Estimates for ideal, clean interfaces

Q: What does estimated r²SCAN+rVV10 give for the cubic LiTl(100)/tetragonal Mo₂N(001) interface?
A: The work of separation is 1.83 J m⁻².

Q: What does estimated r²SCAN+rVV10 give for the hexagonal AuSn(10-10)/cubic BaF₂(111) interface (remark: this method failed a lab check: work of separation)?
A: The work of separation is 0.3 J m⁻².

Q: What does estimated r²SCAN+rVV10 give for the hexagonal MoC(10-10)/orthorhombic PtGeSe(010) interface (remark: this method failed a lab check: work of separation)?
A: The work of separation is 1.38 J m⁻².

Q: What does estimated r²SCAN+rVV10 give for the hexagonal Mg(0001)/tetragonal Mo₅Si₃(101) interface?
A: The work of separation is 2.33 J m⁻².

Task: estimate the estimated r²SCAN+rVV10 result for Ni(111)/La₂SiO₅(100) (X1 oxyorthosilicate structure) (remark: this method failed a lab check: a work of adhesion's change between two substrates).
Answer: work of separation 1.22 J m⁻²

Task: estimate the estimated r²SCAN+rVV10 result for the hexagonal WC(10-10)/rhombohedral KLaTe₂(10-11) interface (remark: this method failed a lab check: work of separation).
Answer: work of separation 0.46 J m⁻²

Q: What does estimated r²SCAN+rVV10 give for Cmcm CaSO4(001) on P-3m1 MgI2(0001)?
A: The work of separation is 0.21 J m⁻².

Task: estimate the estimated r²SCAN+rVV10 result for P6/mmm NbAu2(11-20) on Fddd TiGe2(111).
Answer: work of separation 2.62 J m⁻²

Task: estimate the estimated r²SCAN+rVV10 result for I4/mcm Mo5Ge3(100) on Fm-3m Rb2SnCl6(100) (remark: this method failed a lab check: work of separation).
Answer: work of separation 0.63 J m⁻²

Q: What does estimated r²SCAN+rVV10 give for the tetragonal SnO₂(100)/tetragonal Sr₄As₂O(001) interface?
A: The work of separation is 1.27 J m⁻².

Task: estimate the estimated r²SCAN+rVV10 result for the cubic InP(110)/orthorhombic Ca₂Ga₂O₅(010) interface.
Answer: work of separation 0.9 J m⁻²

Q: What does estimated r²SCAN+rVV10 give for the W(111) [Pm-3n]/orthorhombic Cu₂GeTe₃(101) interface?
A: The work of separation is 3.65 J m⁻².

Q: What does estimated r²SCAN+rVV10 give for the tetragonal OsAl₂(001)/trigonal MgO₂H₂(0001) interface?
A: The work of separation is 0.33 J m⁻².

Task: estimate the estimated r²SCAN+rVV10 result for the rhombohedral Pt₃Te₄(0001)/hexagonal YSi₂(10-10) interface.
Answer: work of separation 0.57 J m⁻²

Q: What does estimated r²SCAN+rVV10 give for C2/m NbTe2(20-1) on Pmmn TaNi3(010)?
A: The work of separation is 2.2 J m⁻².

Q: What does estimated r²SCAN+rVV10 give for the orthorhombic PtGeSe(010)/cubic KF(100) interface?
A: The work of separation is 0.26 J m⁻².